Surrogate-model predictions for materials that may not exist (not calculations):

ML-r²SCAN+rVV10 run on Pb7SI3Br9 (space group P213) finished: estimated band gap = 2.78 eV
ML-DFT (r2SCAN) run on orthorhombic Na7AlNb2O10 (space group Pmmm), (1 1 0)-oriented surface finished: ionization energy = 4.11 eV
an ML model of the study of adsorption in HSE06 (starting from r²SCAN's structures) run on trigonal Co4Al3P (space group P-3m1), (0001)-oriented surface finished: adsorption energy of H2O by HSE06 = -0.47 eV
ML-r²SCAN+rVV10 with HSE06 band edges run on P-3m1 PtSe2(0001) on I4/mmm Sr4As2O(001) (remark: this method failed a lab check) finished: electron barrier = 1.39 eV
ML-DFT (r2SCAN) run on trigonal SiHf (space group P3m1), paired Hf-on-Si and Si-on-Hf antisites, charge: 0 finished: energy to exchange two nearby atoms = 5.79 eV
ML-DFT (r2SCAN) run on amorphous Al52Si26Sr22 oxide (remark: a learned potential made the glass) finished: formation energy = -3.15 eV/atom
ML-DFT (r2SCAN) run on film of MoTl on a-SiO2 (remark: a learned potential made the glass) finished: unrelaxed work of separation = 0.14 J/m²
ML-r²SCAN with HSE06 band edges run on orthorhombic MgHf2O5 (space group Cmcm), Nb-for-Hf substitution (Nb_Hf), at the chemical potential limit most favorable to the defect (remark: further charges may be stable) finished: formation energy with Fermi level in mid gap = 0.34 eV
ML-r²SCAN+rVV10 with HSE06 band edges run on rock-salt LiF(100) with a cubic CaSe(100) overlayer finished: valence offset (film less substrate) = 5.27 eV
ML-r²SCAN+rVV10 run on orthorhombic Cs3KF4 (space group Cmmm) finished: electron effective mass = 0.47 electron masses
ML-DFT (r2SCAN) run on tetragonal Ti13In3Ni2Sn2 (space group P-4m2) finished: bulk modulus = 117 GPa
ML-DFT (r2SCAN) run on amorphous SiO2/HfO2 stack with an oxide layer whose cations are 75% titanium and 25% technetium (remark: a learned potential made the glass; this method failed a lab check; the HfO2 is largely crystalline) finished: threshold shift = -0.243 V
ML-r²SCAN+rVV10 with HSE06 band edges run on trigonal CaMg2N2(0001) with an orthorhombic SrZrO3(001) overlayer finished: valence offset (film less substrate) = -3.00 eV
ML-DFT (r2SCAN) run on orthorhombic BaNH (space group Pnma) finished: static dielectric constant = 37.9
an ML model of the study of a defect (r²SCAN, against HSE06's band edges) run on orthorhombic GeO (space group P212121), Co interstitial defect (Co_i) (remark: further charges may be stable) finished: defect's formation energy in mid-gap, under the growth that favours it = 2.18 eV
ML-DFT (r2SCAN) run on orthorhombic HfBeB4 (space group Cmmm) finished: shear modulus = 186 GPa